Machine-learning estimates, not calculations

ML-r2SCAN+rVV10 predicts that V(110) on Hf2Si(001) has an ideal work of separation of 4.13 J/m2.

ML-r2SCAN+rVV10 gives InGaN2(100) [wurtzite (11-20)] on BeTe(100) an ideal work of separation of 2.12 J/m2.